Q: What does ML-r²SCAN give for orthorhombic In₆LaNi₆ in Immm, orthorhombic?
A: The predicted bandgap energy is 0.0 eV.

Task: estimate the ML-r²SCAN result for Zn4InP10 in R3m.
Answer: predicted bandgap energy 0.0 eV

Task: estimate the ML-GGA-PBEsol result for Ni6InAs in P4/mmm.
Answer: predicted bandgap energy 0.0 eV

Q: What does ML-r²SCAN+rVV10 give for monoclinic AgInLu₄Te₈ in C2/m, monoclinic?
A: The predicted bandgap energy is 0.2 eV.

Q: What does ML-r²SCAN give for trigonal GeIn in P3̄m1, trigonal?
A: The predicted bandgap energy is 0.0 eV.

Q: What does ML-r²SCAN+rVV10 give for monoclinic Br₁₃Cs₁₂ in C2/m, monoclinic?
A: The predicted bandgap energy is 2.1 eV.

Task: estimate the ML-vdW-DF-cx result for trigonal iridium disulphide in P3̄m1, trigonal.
Answer: predicted bandgap energy 0.0 eV

Q: What does ML-r²SCAN+U+rVV10 give for tetragonal BaO₆Si₂V in I4/m, tetragonal?
A: The predicted bandgap energy is 2.0 eV.

Task: estimate the ML-r²SCAN+rVV10 result for cubic Ba₂Bi₃Sc₂ in I2₁3, cubic.
Answer: predicted bandgap energy 0.0 eV

Task: estimate the ML-r²SCAN result for cubic CrFeNa₃O₁₂V₃ in Ia3̄, cubic.
Answer: predicted bandgap energy 1.4 eV

Q: What does ML-r²SCAN give for tetragonal AuCo₃Sn₄Sr₂ in P4̄m2, tetragonal?
A: The predicted bandgap energy is 0.0 eV.

Task: estimate the ML-r²SCAN+rVV10 result for monoclinic C₇H₁₉BrN₂ in P2₁, monoclinic.
Answer: predicted bandgap energy 5.5 eV